At the ML-r²SCAN+rVV10 level, a-Ge-Sn-Sb (13 at.% Sn and 11 at.% Sb, balance Ge) (remark: a learned potential made the glass) shows a density of 5.69 g/cm³. According to ML-DFT-HSE06, MgGa2O4 [C2] has a formation energy of -2.21 eV per atom. According to ML-HSEsol, RhSiTe [P21/c, No. 14] (remark: without LO-TO splitting) has a highest zone-center phonon of 457 cm⁻¹. At the ML-DD-r²SCANH with spin-orbit coupling level, LuAl3Ga3BO12 [Pnma] shows an estimated band gap of 7.51 eV.